ML-estimated total thermal conductivity of Sr4LiGa5Se12 is 0.70 W m⁻¹ K⁻¹ at RT. ML-estimated minimum direct gap of RbSnAs is 0.88 eV at RT.